Cu6GeNbS8 (space group P63mc), point defect V_Ge[0], Ge-rich by ML-r2SCAN → formation energy 3.28 eV
MgGeS2 (space group Pnma), point defect V_S[0], S-rich by ML-HSE06+D3 → formation energy 3.12 eV
Sr3GaO2 (space group I4mm), point defect V_O[0], O-rich by ML-r2SCAN → formation energy 6.25 eV
BaVO3 (space group Pnma), point defect v_O[0], O-rich by ML-r2SCAN → formation energy 4.87 eV
Sc2Te7O6 (space group C2/m), point defect V_O[0], O-rich by ML-r2SCAN → formation energy 4.20 eV
Y2Au2O7 (space group P21), point defect V_O[0], O-rich by ML-r2SCAN → formation energy 1.03 eV
Ca2Cu2AgSeF13 (space group C2/c), neutral Se vacancy, Se-rich by ML-r2SCAN → formation energy 4.55 eV
Ni6Sn5 (space group C2/c), point defect V_Sn[0], Sn-rich by ML-r2SCAN → formation energy 2.10 eV
FeGa2Sn (space group P21/c), point defect V_Sn[0], Sn-rich by ML-r2SCAN → formation energy 0.89 eV
CoRh2Se4 (space group Fd-3m), point defect V_Rh[0], Rh-rich by ML-r2SCAN+rVV10 → formation energy 2.63 eV
HfRuMg (space group Amm2), point defect V_Mg[0], Mg-rich by ML-r2SCAN → formation energy 1.53 eV
InZr3N5 (space group Cmcm), point defect V_N[0], N-rich by ML-r2SCAN → formation energy 1.31 eV
Ti2Se (space group P4/nmm), neutral Se vacancy, Se-rich by ML-r2SCAN+rVV10 → formation energy 4.13 eV
Sc2O3 (space group C2/m), neutral Sc vacancy, Sc-rich by ML-r2SCAN → formation energy 13.09 eV
NaLaCaWO6 (space group P21), point defect V_O[0], O-rich by ML-r2SCAN → formation energy 6.01 eV
ZnCuIn2Se4 (space group I-4), point defect V_Se[0], Se-rich by ML-r2SCAN → formation energy 1.97 eV
AuInGeTe4 (space group I-4), point defect V_Au[0], Au-rich by ML-r2SCAN → formation energy 0.45 eV
Al3CrW4O15 (space group P2), point defect V_O[0], O-rich by ML-r2SCAN+U → formation energy 5.55 eV
InGe2Se (space group P21/m), point defect V_In[0], In-rich by ML-r2SCAN+rVV10 → formation energy 1.68 eV
VCu2Bi (space group Pm), point defect v_Bi[0], Bi-rich by ML-r2SCAN → formation energy 1.10 eV
La2O4Ga3Al (space group P-4m2), point defect V_O[0], O-rich by ML-r2SCAN → formation energy 5.28 eV
LaDyO3 (space group Pnma), neutral Dy vacancy, Dy-rich by ML-r2SCAN → formation energy 13.61 eV
CaAuIn5 (space group P4/mmm), point defect V_In[0], In-rich by ML-r2SCAN → formation energy 0.27 eV
GaSiTe (space group R-3m), point defect V_Te[0], Te-rich by ML-r2SCAN+rVV10 → formation energy 2.69 eV
CsBeVS3 (space group R3m), point defect v_Cs[0], Cs-rich by ML-r2SCAN → formation energy 2.58 eV
Ba(BF4)(AsF6) (space group P-62m), neutral Ba vacancy, Ba-rich by ML-r2SCAN → formation energy 16.40 eV
BaLa3GeN2 (space group Cmcm), point defect V_N[0], N-rich by ML-r2SCAN → formation energy 3.15 eV
Gd3MoO7 (space group Pnma), point defect V_O[0], O-rich by ML-r2SCAN → formation energy 4.42 eV
barium platinate (BaPtO3) (space group P63/mmc), point defect V_O[0], O-rich by ML-HSE06 → formation energy 2.06 eV
CaScHf2N4 (space group R-3m), point defect V_N[0], N-rich by ML-r2SCAN → formation energy 4.47 eV
BaMg2Pd (space group Cmcm), point defect V_Mg[0], Mg-rich by ML-r2SCAN → formation energy 1.16 eV
Fe8As7N (space group F-43m), point defect V_N[0], N-rich by ML-r2SCAN → formation energy 1.23 eV